Machine-learned estimates follow: all values approximate what the named method would give, and none is a calculation or measurement. Some random noise has been added.

Q: What is the ML-predicted r²SCAN best-site segregation energy (interface minus semiconductor interior) for B substituting for Si at the interface between Hf3Si2 and Si(111) (remark: an idealized interface)? A: -1.0 eV.
Next is a single Co interstitial sitting between the HfSi film and the Ge(110) surface (remark: an idealized interface), where ML-predicted r²SCAN puts the segregation energy (minimum dopant energy over interface sites minus its energy within the semiconductor) at -2.4 eV.
The ML-predicted r²SCAN functional places the dopant segregation energy (best interface site relative to the semiconductor interior, negative if the interface is preferred) for substitutional Al on the Ge site at the buried interface of Li (bcc)-covered Ge(100) (remark: an idealized interface) at -0.7 eV.
Q: What is the ML-predicted r²SCAN interfacial segregation energy (energy at the preferred interface site, taking the semiconductor interior as zero) for the B_i defect at the buried interface of a-Ti0.6Zn0.4O1.6-covered SiGe(100) (remark: an idealized interface; a learned potential made the glass)? A: -4.5 eV.
When S at a site normally held by Si at the junction of Nb3Ga and Si(111) (remark: an idealized interface) is treated with ML-predicted r²SCAN, the solute segregation energy (energy with the dopant at its preferred interface site less that with it in the semiconductor) is -2.40 eV.
Q: What is the ML-predicted r²SCAN segregation energy (negative when the best interface site is more stable than a site inside the semiconductor) for Mg on a host lattice site at the interface that Si(100) forms with Yb (remark: an idealized interface)? A: -2.9 eV.
For the bulk-to-interface transfer energy (dopant energy at the best interface site minus that in the semiconductor) for the Cl_i defect at the plane of contact between Tl and Si(100) (remark: an idealized interface), the ML-predicted r²SCAN value is about -5.0 eV.
ML-predicted r²SCAN | Se substituting for Si placed at the HfNi2Si2-on-Si(111) interface (remark: an idealized interface) | segregation energy per atom (most stable interface position minus a position inside the semiconductor) | -2.9 eV
In this work, the segregation energy (best interface site versus semiconductor bulk, negative values favour pile-up) for the Te-on-Ge substitution at the boundary between Ge(100) and a film of ZrNi3 (remark: an idealized interface) at the ML-predicted r²SCAN level is -2.1 eV.
As for a substitutional Se atom at the Si(111) face beneath a layer of IrO2 (remark: an idealized interface), the interfacial segregation energy with ML-predicted r²SCAN comes out at -3.0 eV.
The ML-predicted r²SCAN number for the segregation energy (dopant energy at the best interface site minus that inside the semiconductor) of one Ge atom in place of a host Si atom at the boundary between Si(111) and a film of LaSe (remark: an idealized interface) is -0.3 eV.
Here the segregation energy (final minus initial energy as the dopant leaves the semiconductor interior for the best interface site) for the a-SiO2/Ge(100) heterointerface hosting an extra Ru atom between lattice sites (remark: an idealized interface; a learned potential made the glass) is given by ML-predicted r²SCAN as -0.64 eV.
As for the Cd/SiGe(100) heterointerface hosting Ru at an interstitial site (remark: an idealized interface), the minimum segregation energy (interface minus semiconductor interior, at the most favourable site) with ML-predicted r²SCAN comes out at -1.5 eV.
ML-predicted r²SCAN predicts the minimum segregation energy (interface minus semiconductor interior, at the most favourable site) for C at an interstitial site at the plane of contact between ScRu and Si(111) (remark: an idealized interface) to be -2.9 eV.
Modelling a single Mn interstitial at the interface of V3Si on Si(110) (remark: an idealized interface) with ML-predicted r²SCAN, one finds that the interface segregation energy (referenced to the dopant inside the semiconductor, negative if the best interface site attracts it) is -2.6 eV.
The ML-predicted r²SCAN functional places the dopant segregation energy (positive if the dopant prefers the semiconductor interior to every interface site) for Se occupying one Si site at the interface that Si(100) forms with YAs (rock salt) (remark: an idealized interface) at -3.17 eV.
In the case of interstitial Pd at the junction of Ta3Au and Si(110) (remark: an idealized interface), the interfacial dopant segregation energy from ML-predicted r²SCAN is -2.0 eV.
